ML-HSE06 + spin-orbit coupling predicts that the InxGa1−xAs (x = 0.5625)/AlSb heterojunction, (001) orientation, at the in-plane lattice constant of InAs has a predicted E_g(In0.5625Ga0.4375As) of 0.288 eV.

ML-HSE06 + spin-orbit coupling predicts that AlAs0.1875Sb0.8125/GaAs0.0625Sb0.9375 on InP(110) has a predicted E_g(AlAs0.1875Sb0.8125) of 1.08 eV.

ML-HSE06 + spin-orbit coupling predicts that the InxGa1−xAs (x = 0.8125)/In0.75Ga0.25As0.125P0.875 heterojunction, (001) orientation, at the in-plane lattice constant of In0.5625Al0.4375As has a predicted E_g(In0.8125Ga0.1875As) of 0.416 eV.

ML-HSE06 + spin-orbit coupling predicts that the InxGa1−xP (x = 0.5625)/GaAs heterojunction, (001) orientation, at the in-plane lattice constant of InP has a predicted E_g(In0.5625Ga0.4375P) of 1.37 eV.

ML-HSE06 + spin-orbit coupling predicts that the In0.5Al0.1875Ga0.3125P/InxAl1−xAs (x = 0.5) heterojunction, (001) orientation, at the in-plane lattice constant of GaP has a predicted E_g(In0.5Al0.1875Ga0.3125P) of 1.87 eV.

ML-HSE06 + spin-orbit coupling predicts that the AlxGa1−xAs (x = 0.75)/GaAs1−xPx (x = 0.625) heterojunction, (001) orientation, at the in-plane lattice constant of GaAs has a predicted E_g(Al0.75Ga0.25As) of 1.97 eV.

ML-HSE06 + spin-orbit coupling predicts that the AlxGa1−xN (x = 0.4375)/InxGa1−xN (x = 0.25) heterojunction, (0001) orientation, at the in-plane lattice constant of GaN has a predicted E_g(Al0.4375Ga0.5625N) of 4.05 eV.

ML-HSE06 + spin-orbit coupling gives the InAs1−xPx (x = 0.625)/In0.125Al0.5Ga0.375Sb heterojunction, (110) orientation, at the in-plane lattice constant of GaSb a predicted E_g(InAs0.375P0.625) of 0.57 eV.

ML-HSE06 + spin-orbit coupling gives the MgTe/Hg0.5Mg0.5S0.125Se0.125Te0.75 heterojunction, (001) orientation, at the in-plane lattice constant of CdTe a predicted E_g(MgTe) of 2.94 eV.

ML-HSE06 + spin-orbit coupling predicts that the Cd0.5625Mg0.4375S0.5Se0.5/HgxCd1−xS (x = 0.3125) heterojunction, (001) orientation, at the in-plane lattice constant of GaSb has a predicted E_g(Cd0.5625Mg0.4375S0.5Se0.5) of 2.31 eV.

ML-HSE06 + spin-orbit coupling predicts that the Hg0.25Mg0.75Se0.8125Te0.1875/InAs1−xPx (x = 0.8125) heterojunction, (001) orientation, at the in-plane lattice constant of GaSb has a predicted E_g(Hg0.25Mg0.75Se0.8125Te0.1875) of 1.86 eV.

ML-HSE06 + spin-orbit coupling predicts that CdSe0.875Te0.125/MgSe0.875Te0.125 on InP(001) has a predicted E_g(CdSe0.875Te0.125) of 1.16 eV.

ML-HSE06 + spin-orbit coupling predicts that the InxGa1−xAs (x = 0.5625)/GaSb heterojunction, (001) orientation, at the in-plane lattice constant of GaSb has a predicted E_g(In0.5625Ga0.4375As) of 0.250 eV.

ML-HSE06 + spin-orbit coupling gives the GaSb/Al0.5Ga0.5As0.1875Sb0.8125 heterojunction, (001) orientation, at the in-plane lattice constant of InAs a predicted E_g(GaSb) of 0.61 eV.

ML-HSE06 + spin-orbit coupling gives the Al0.625Ga0.375As0.5P0.375Sb0.125/GaAs heterojunction, (110) orientation, at the in-plane lattice constant of GaAs a predicted E_g(Al0.625Ga0.375As0.5P0.375Sb0.125) of 1.75 eV.

ML-HSE06 + spin-orbit coupling predicts that In0.125Al0.875As0.875P0.125/Hg0.5625Cd0.4375S0.4375Se0.5625 on InP(001) has a predicted E_g(In0.125Al0.875As0.875P0.125) of 1.70 eV.